Properties predicted by machine learning (not simulated directly)

Calculations on antisite Te on the Cs sublattice (TeCs) in CsGd₂CuTe₄ (C2/m, #12) (in the growth that favours it most) with ML-r2SCAN with HSE06 band edges (remark: further charges may be stable) yield a formation energy at the VBM for charge state +2 of 1.32 eV.
With ML-r2SCAN, we obtain for InAs3O6 (P21) an elastic modulus c66 of 17.4 GPa.
With ML-r2SCAN+rVV10 with HSE06 band edges, we obtain for cubic SrTe(100) deposited on rhombohedral CsGeI₃(112̄0) a conduction band offset (SrTe relative to CsGeI₃) of 1.82 eV.
Calculations on Na(110) on top of ilmenite-type ZnTiO₃(0001) with ML-r2SCAN+rVV10 yield an interface distance d_int of 1.40 Å.